Estimated by a model fitted to DFT

Task: estimate the ML-estimated r2SCAN result for Cr interstitial in the 0 charge state in BAs (zinc-blende).
Answer: kinetic barrier to long-range diffusion 2.27 eV

Q: What does estimated HSE06 give for the +2 state of Ta atom at an interstitial site in zinc-blende GaAs?
A: The migration barrier is 1.88 eV.